Estimated by a model fitted to DFT

With ML-DFT-HSE06, we obtain for Ga$_\text{C}$-S$_\text{C}$ in 4H-SiC a pairing energy (positive means attraction) for Ga$_\text{C}^{-}$ + S$_\text{C}^{2+}$ → (Ga$_\text{C}$-S$_\text{C}$)$^{+}$ of 0.92 eV.